Q: What does ML-r²SCAN+rVV10 give for a-Ge0.49Hf0.2Nb0.19Zr0.12Ox (remark: a learned potential made the glass)?
A: The formation energy is -2.55 eV/atom.

Task: estimate the ML-r²SCAN+rVV10 result for a-Al-Ti-O-N (cation ratio Al:Ti = 69:31, N/(N+O) = 0.34) (remark: a learned potential made the glass).
Answer: formation energy -2.58 eV/atom

Task: estimate the ML-r2SCAN meta-GGA result for amorphous Fe–Mg–Co alloy (68 at.% Fe, 22 at.% Mg and 10 at.% Co) (remark: a learned potential made the glass).
Answer: formation energy 0.11 eV/atom

Q: What does ML-r²SCAN+rVV10 give for a-Al0.62Ba0.29Ta0.09Ox (remark: a learned potential made the glass)?
A: The formation energy is -3.25 eV/atom.

Task: estimate the ML-r²SCAN+rVV10 result for a-Ag–Te–Se (14 at.% Ag, 31 at.% Te and 55 at.% Se) (remark: a learned potential made the glass).
Answer: formation energy 0.06 eV/atom

Q: What does ML-r²SCAN+rVV10 give for amorphous Se36Hf29Sr35 (remark: a learned potential made the glass)?
A: The formation energy is -1.09 eV/atom.

Q: What does ML-r2SCAN meta-GGA give for amorphous Ti–Ta alloy (93 at.% Ti and 7 at.% Ta) (remark: a learned potential made the glass)?
A: The formation energy is 0.13 eV/atom.

Q: What does ML-r2SCAN meta-GGA give for amorphous Ga–Fe–Hf–B alloy (80 at.% Ga, 9 at.% Fe, 5 at.% Hf and 6 at.% B) (remark: a learned potential made the glass)?
A: The formation energy is 0.08 eV/atom.

Task: estimate the ML-r²SCAN+rVV10 result for amorphous zinc gallium indium oxide (Zn0.73Ga0.15In0.12O1.135) (remark: a learned potential made the glass).
Answer: formation energy -1.65 eV/atom

Task: estimate the ML-r²SCAN+rVV10 result for a-Ge–Se–S (23 at.% Ge, 50 at.% Se and 27 at.% S) (remark: a learned potential made the glass).
Answer: formation energy -0.14 eV/atom

Q: What does ML-r2SCAN meta-GGA give for a-Fe–Al–B (24 at.% Fe, 21 at.% Al and 55 at.% B) (remark: a learned potential made the glass)?
A: The formation energy is -0.02 eV/atom.

Task: estimate the ML-r²SCAN+rVV10 result for a-Sn–As–S (12 at.% Sn, 31 at.% As and 57 at.% S) (remark: a learned potential made the glass).
Answer: formation energy -0.13 eV/atom

Task: estimate the ML-r2SCAN meta-GGA result for amorphous Ni92W5Zr3 (remark: a learned potential made the glass).
Answer: formation energy 0.08 eV/atom

Task: estimate the ML-r²SCAN+rVV10 result for a-Ga-Sc-Si-O-N (cation ratio Ga:Sc:Si = 59:21:20, N/(N+O) = 0.17) (remark: a learned potential made the glass).
Answer: formation energy -2.30 eV/atom

Task: estimate the ML-r²SCAN+rVV10 result for a-Ca–C–N–H (41 at.% Ca, 27 at.% C, 22 at.% N and 10 at.% H, ρ = 3.148 g/cm³) (remark: a learned potential made the glass).
Answer: formation energy -0.36 eV/atom

Task: estimate the ML-r²SCAN+rVV10 result for amorphous Al86Ni5In5Zn4 oxide (remark: a learned potential made the glass).
Answer: formation energy -3.04 eV/atom

Task: estimate the ML-r2SCAN meta-GGA result for amorphous Fe–Hf–Si–B alloy (75 at.% Fe, 13 at.% Hf, 5 at.% Si and 7 at.% B) (remark: a learned potential made the glass).
Answer: formation energy 0.00 eV/atom

Q: What does ML-r²SCAN+rVV10 give for amorphous Al82H12N6 at 2.137 g/cm³ (remark: a learned potential made the glass)?
A: The formation energy is -0.02 eV/atom.

Q: What does ML-r²SCAN+rVV10 give for amorphous In76Sn24 oxide (remark: a learned potential made the glass)?
A: The formation energy is -1.77 eV/atom.

Q: What does ML-r²SCAN+rVV10 give for a-Hf-Al-Zr-O-N (cation ratio Hf:Al:Zr = 49:29:22, N/(N+O) = 0.3) (remark: a learned potential made the glass)?
A: The formation energy is -2.94 eV/atom.

Q: What does ML-r²SCAN+rVV10 give for a-In–Si–Te (21 at.% In, 20 at.% Si and 59 at.% Te) (remark: a learned potential made the glass)?
A: The formation energy is -0.13 eV/atom.

Task: estimate the ML-r²SCAN+rVV10 result for a-Zr–H (57 at.% Zr and 43 at.% H, ρ = 2.630 g/cm³) (remark: a learned potential made the glass).
Answer: formation energy -0.24 eV/atom

Task: estimate the ML-r²SCAN+rVV10 result for a-Si0.71Sc0.29Ox (remark: a learned potential made the glass).
Answer: formation energy -3.16 eV/atom

Task: estimate the ML-r²SCAN+rVV10 result for a-Si–P–Se (23 at.% Si, 6 at.% P and 71 at.% Se) (remark: a learned potential made the glass).
Answer: formation energy -0.26 eV/atom

Q: What does ML-r²SCAN+rVV10 give for amorphous indium aluminum gallium oxide (Al/(In+Al+Ga) = 0.17, Ga/(In+Al+Ga) = 0.12) (remark: a learned potential made the glass)?
A: The formation energy is -2.05 eV/atom.

Task: estimate the ML-r2SCAN meta-GGA result for a-Ti–Mo–N (35 at.% Ti, 30 at.% Mo and 35 at.% N) (remark: a learned potential made the glass).
Answer: formation energy -0.84 eV/atom

Task: estimate the ML-r²SCAN+rVV10 result for amorphous gallium tin indium oxide (Ga0.53Sn0.38In0.09O1.69) (remark: a learned potential made the glass).
Answer: formation energy -1.87 eV/atom

Task: estimate the ML-r²SCAN+rVV10 result for a-Ge–As–Te (32 at.% Ge, 8 at.% As and 60 at.% Te) (remark: a learned potential made the glass).
Answer: formation energy 0.07 eV/atom

Task: estimate the ML-r²SCAN+rVV10 result for amorphous B59Si32O9 at 2.878 g/cm³ (remark: a learned potential made the glass).
Answer: formation energy 0.01 eV/atom

Task: estimate the ML-r²SCAN+rVV10 result for amorphous gallium indium boron oxide (In/(Ga+In+B) = 0.36, B/(Ga+In+B) = 0.17) (remark: a learned potential made the glass).
Answer: formation energy -2.01 eV/atom

Task: estimate the ML-r²SCAN+rVV10 result for amorphous Zn45Ge24Te17As14 oxide (remark: a learned potential made the glass).
Answer: formation energy -1.60 eV/atom

Q: What does ML-r2SCAN meta-GGA give for amorphous W–Ir alloy (54 at.% W and 46 at.% Ir) (remark: a learned potential made the glass)?
A: The formation energy is 0.07 eV/atom.